Values estimated by a neural network for known or invented materials.

Formula, Symmetry, Functional, Valence-band spin-splitting coefficient α [eV Å]
Ba16Y8Br7ClO24, P4/nmm, ML-r2SCAN + SOC, 0.0000
Ba3Ca3B4O12, P-1, ML-r2SCAN + SOC, 0.0000
BaCu3SbO5, C2/c, ML-r2SCAN + SOC, 0.0000
Y3AsSe6, Cmc2_1, ML-r2SCAN + SOC, 0.1446
Mn4(BO3)2(SO4), P2_1/c, ML-r2SCAN + SOC, 0.0000
LaH2IO6, C2/c, ML-r2SCAN + SOC, 0.0000
C3H6N6O, P2_1/c, ML-r2SCAN + SOC, 0.0000
manganese scandium silver selenide MnScAgSe3, Cmcm, ML-r2SCAN + SOC, 0.0000